Machine-learning estimates, not calculations

* 4H-SiC, first-neighbour pair formed by Sn occupying one Si site and interstitial H: ML-estimated HSE06 binding energy (positive if they attract) (Sn_Si(0) + H_i(-1) → Sn_Si–H_i(-1)) 0.14 eV